Crystal & Method & Segregation free energy at grain boundaries (ΔF$_{seg}$) [eV] \\
\hline
K in Ag at 700 K & ML-r2SCAN meta-GGA & -0.80 \\